Machine-learning estimates, not calculations

Calculations on R3̄ La₄Ti₃O₁₂(101̄4) on a Pmc2₁ AlInN₂(100) [wurtzite (11-20)] substrate with ML-predicted r2SCAN+rVV10 yield a work of interfacial separation of 2.15 J m-2.
Calculations on the Nb(110)/corundum-structured In₂O₃(011̄2) interface with ML-predicted r2SCAN+rVV10 (remark: this method failed a lab check: a work of adhesion's change between two substrates) yield a work of separation (WoS) of 3.37 J m-2.